Machine-learning estimates, not calculations

| formula | functional | remark | work of separation W_sep [J/m^2] |
|---|---|---|---|
| film of CoSi(100) on Hf2N2S(0001) | ML-r2SCAN+rVV10 | this method failed a lab check: work of separation | 1.97 |
| film of Co2MnSi(111) on ThRh3(111) | ML-r2SCAN+rVV10 | - | 3.94 |
| film of Na(100) on Ca2ZnN2(001) | ML-r2SCAN+rVV10 | this method failed a lab check: work of separation | 0.54 |
| F-43m LuNiSb(110) on P212121 Ag2SiO3(011) | ML-r2SCAN+rVV10 | - | 2.4 |
| P213 PdGa(100) on Fm-3m Cs2TeBr6(100) | ML-r2SCAN+rVV10 | this method failed a lab check: work of separation | 0.28 |
| film of PaN(100) on NiAs(10-11) | ML-r2SCAN+rVV10 | - | 2.92 |
| film of Pd7Se4(010) on Ir3Si(001) | ML-r2SCAN+rVV10 | - | 2.95 |
| film of BiAlO3(11-20) on InSb(110) | ML-r2SCAN+rVV10 | - | 0.78 |
| Pm-3m TmMg(110) on P63/mmc LaSeF(10-10) | ML-r2SCAN+rVV10 | this method failed a lab check: work of separation | 1.58 |
| Pm-3m LuMg(100) on Im-3m Li(110) | ML-r2SCAN+rVV10 | - | 1.43 |
| film of ZrRh3(111) on ThTe(110) | ML-r2SCAN+rVV10 | - | 3.13 |
| film of Al(100) on CoAsS(010) | ML-r2SCAN+rVV10 | this method failed a lab check: work of separation | 1.56 |
| I4/m Nb5Te4(100) on P-3m1 SiTe2(10-10) | ML-r2SCAN+rVV10 | - | 0.74 |
| film of Cu2ZnGeS4(001) on KLaO2(10-14) | ML-r2SCAN+rVV10 | - | 0.91 |
| film of Ru(10-11) on V5Si3(110) | ML-r2SCAN+rVV10 | - | 5.74 |
| film of BaAg2(121) on ZrSi2(001) | ML-r2SCAN+rVV10 | - | 1.51 |